ML-r2SCAN gives Y5MnInCuSn5 (C2/m) a lowest free-carrier plasma energy of 1.58 eV.

ML-r2SCAN gives the Au-Zn-Ga compound AuZn5Ga2 (#8) a lowest free-carrier plasma energy of 5.94 eV.

ML-r2SCAN gives Sb2Au2In (C2/c) a lowest free-carrier plasma energy of 3.16 eV.

ML-r2SCAN gives Ca2Ga4ZnSn3 (P-4m2) a lowest free-carrier plasma energy of 1.82 eV.

ML-r2SCAN gives the Ta-Co compound Ta3Co16 (#139) a lowest free-carrier plasma energy of 2.49 eV.

ML-r2SCAN gives the Cr-Fe-Ni compound Cr2FeNi (#31) a lowest free-carrier plasma energy of 1.77 eV.

ML-r2SCAN predicts that the W-Pd-Au compound W2Pd3Au4 (#69) has a lowest free-carrier plasma energy of 3.37 eV.

ML-r2SCAN predicts that Al4Ga5P2PtY3 (#139) has a lowest free-carrier plasma energy of 1.90 eV.

ML-r2SCAN gives Ca3Al7Si4 (calcium aluminum silicide) (#10) a lowest free-carrier plasma energy of 2.55 eV.

ML-r2SCAN gives Zr2V2N (zirconium vanadium nitride) (#139) a lowest free-carrier plasma energy of 2.23 eV.

ML-r2SCAN gives ScHf2Co3 (P4/mmm) a lowest free-carrier plasma energy of 3.94 eV.

ML-r2SCAN predicts that Pd2ScBi (Cmcm) has a lowest free-carrier plasma energy of 3.10 eV.

ML-r2SCAN predicts that the Ca-Ga-Zn compound Ca2Ga3Zn4 (#64) has a lowest free-carrier plasma energy of 4.07 eV.

ML-r2SCAN gives Al7Co2HgRh6Sr2 (#164) a lowest free-carrier plasma energy of 2.01 eV.

ML-r2SCAN predicts that Y3Pd4In4 (Immm) has a lowest free-carrier plasma energy of 2.98 eV.

ML-r2SCAN predicts that Ba3Mg2As4 (barium magnesium arsenide) (#12) has a lowest free-carrier plasma energy of 0.32 eV.

ML-r2SCAN gives the Y-Mg-Ag compound YMg4Ag5 (#123) a lowest free-carrier plasma energy of 5.85 eV.

ML-r2SCAN predicts that the Zr-V-In-Pd compound Zr15V10In5Pd18 (#156) has a lowest free-carrier plasma energy of 1.26 eV.

ML-r2SCAN predicts that the Cu-Au compound CuAu3 (#166) has a lowest free-carrier plasma energy of 8.06 eV.

ML-r2SCAN gives the Sr-Ir-Ga compound Sr3Ir4Ga4 (#71) a lowest free-carrier plasma energy of 2.31 eV.

ML-r2SCAN predicts that Au4Ge2Pd3Si2 (#71) has a lowest free-carrier plasma energy of 3.90 eV.

ML-r2SCAN predicts that the Rh-In compound Rh2In3 (#164) has a lowest free-carrier plasma energy of 4.95 eV.

ML-r2SCAN gives the Y-W compound YW (#59) a lowest free-carrier plasma energy of 2.00 eV.

ML-r2SCAN predicts that Cu3Ir2Mg3Si2 (#65) has a lowest free-carrier plasma energy of 3.50 eV.